# Estimates from a network trained on simulations

Ce2Ho3In3Si5Ni2 (P2/m) by ML-r²SCAN → Drude plasma energy ħΩ_p 2.16 eV
Al0.41Si0.39Mg0.2O1.59 glass by ML-r2SCAN with HSE06's shift (remark: a learned potential made the glass; this method failed a lab check) → predicted optical band gap E_g from the Tauc plot 5.94 eV